Output of a DFT surrogate for known or invented materials:

Calculations on a (110)-oriented surface of BAl4N5 in Cmc21, no. 36 with ML-DFT-r2SCAN yield a surface energy σ of 1.97 J/m2.
With ML-r2SCAN with hybrid band edges, we obtain for a film of amorphous Sr0.6La0.4O1.2 on SiGe (remark: a learned potential made the glass; this method failed a lab check) a CBO (Sr0.6La0.4O1.2 relative to SiGe) of 1.52 eV.